Machine-learning estimates for known or invented materials.

ML-r²SCAN run on NbTaSc2Ac4O14 (P2_1) finished: electron band mass = 2.26 m_0